A fitted model's guesses for known or invented materials (not first-principles results).

ML-DFT (r2SCAN) predicts that Cu3IrTa2 (P63/mmc, no. 194) has an electrical resistivity at 300 K of 46.4 uOhm cm.